MgCdTe2 in P-4m2, Bi on Te's site | an ML model of the study of a defect (r2SCAN+rVV10, against HSE06's band edges, with one trapped carrier's self-interaction removed) (remark: further charges may be stable) | defect formation energy at mid-gap under the most favorable growth conditions 1.25 eV
K3Mg4Zn3Cu3Te10 in P1 | ML-DFT (PBEsol) | ΔEf -0.60 eV per atom